Estimated by a model fitted to DFT

[estimated r2SCAN] monoclinic HfO2 (P21/c), In hopping between interstitial positions, singly positive: migration barrier = 2.2 eV
[ML-estimated r2SCAN] zincblende GaP (F-43m), Ta hopping between interstitial positions, singly positive: migration barrier = 1.41 eV
[ML-r2SCAN] α-quartz GeO2 (P3121), B hopping between interstitial positions, singly negative: migration barrier = 2.18 eV
[surrogate r2SCAN] bixbyite Sc2O3 (Ia-3), Pd hopping between interstitial positions, triply positive: migration barrier = 1.88 eV
[surrogate HSE06] tetragonal ZrO2 (P42/nmc), Ru hopping between interstitial positions, triply positive: migration barrier = 2.74 eV
[ML-predicted HSE06] ZnS (F-43m), La migration by the vacancy mechanism, zinc-blende, on Zn's site, paired with a vacancy of Zn, charge -1: migration barrier = 1.9 eV
[ML-predicted HSE06] zincblende GaSb (F-43m), vanadium hopping between interstitial positions, singly positive: migration barrier = 0.91 eV
[surrogate r2SCAN] Nb (Im-3m), Sb migration by the vacancy mechanism, bcc, on Nb's site, paired with a vacancy of Nb: migration barrier = 1.07 eV
[estimated r2SCAN] 3C-SiC (F-43m), vacancy-assisted diffusion of substitutional vanadium on Si sites, doubly positive: migration barrier = 5.94 eV
[ML-r2SCAN] Ge (Fd-3m), Br migration by the vacancy mechanism, diamond-cubic, on Ge's site, paired with a vacancy of Ge, charge +2: migration barrier = 1.56 eV
[ML-HSE06] SnO2 (P42/mnm), Ge migration by the interstitial mechanism, rutile, charge +4: migration barrier = 0.54 eV
[ML-predicted r2SCAN] garnet Y3Al5O12 (Ia-3d), S hopping between interstitial positions, net charge 0: migration barrier = 0.86 eV
[estimated r2SCAN] zincblende CdTe (F-43m), Ta hopping between interstitial positions, net charge 0: migration barrier = 1.01 eV
[ML-predicted HSE06] zincblende GaAs (F-43m), W hopping between interstitial positions, doubly positive: migration barrier = 1.49 eV
[surrogate r2SCAN] wurtzite ZnO (P63mc), Fe hopping between interstitial positions, net charge 0: migration barrier = 0.67 eV
[ML-predicted HSE06] diamond-cubic Si (Fd-3m), vacancy-assisted diffusion of substitutional Cr on Si sites, net charge 0: migration barrier = 1.48 eV
[estimated HSE06] β-Ga2O3 (C2/m), Pd hopping between interstitial positions, doubly positive: migration barrier = 0.91 eV
[ML-predicted r2SCAN] bixbyite In2O3 (Ia-3), N hopping between interstitial positions, singly negative: migration barrier = 1.82 eV
[estimated r2SCAN] fluorite-type CoSi2 (Fm-3m), vacancy-assisted diffusion of substitutional Sb on Si sites: migration barrier = 2.08 eV
[ML-estimated HSE06] zincblende BN (F-43m), La hopping between interstitial positions, triply positive: migration barrier = 2.95 eV
[ML-r2SCAN] zincblende AlAs (F-43m), vacancy-assisted diffusion of substitutional Ba on Al sites, net charge -4: migration barrier = 2.42 eV
[ML-estimated HSE06] AlN (P63mc), Pd migration by the interstitial mechanism, wurtzite, charge +1: migration barrier = 0.94 eV
[ML-estimated r2SCAN] LaAlO3 (R-3c), Ni migration by the interstitial mechanism, rhombohedral, charge 0: migration barrier = 1.19 eV
[ML-r2SCAN] zincblende ZnSe (F-43m), Fe hopping between interstitial positions, doubly positive: migration barrier = 0.64 eV
[ML-HSE06] Al2O3 (C2/m), Cr migration by the interstitial mechanism, θ-phase, charge +2: migration barrier = 0.72 eV
[surrogate HSE06] GaN (P63mc), Co migration by the interstitial mechanism, wurtzite, charge 0: migration barrier = 0.74 eV
[ML-predicted HSE06] cuprite Cu2O (Pn-3m), N hopping between interstitial positions, singly negative: migration barrier = 1.19 eV
[surrogate r2SCAN] fluorite-type CaF2 (Fm-3m), vacancy-assisted diffusion of substitutional Sc on Ca sites, singly negative: migration barrier = 2.2 eV
[ML-estimated r2SCAN] Si3N4 (P63/m), Bi migration by the interstitial mechanism, β-phase, charge -1: migration barrier = 0.27 eV
[ML-r2SCAN] TiO2 (I41/amd), Se migration by the interstitial mechanism, anatase, charge 0: migration barrier = 1 eV
[estimated r2SCAN] Ni (Fm-3m), Pt migration by the vacancy mechanism, fcc, on Ni's site, paired with a vacancy of Ni: migration barrier = 1.43 eV
[surrogate r2SCAN] C54 TiSi2 (Fddd), vacancy-assisted diffusion of substitutional S on Si sites: migration barrier = 0.98 eV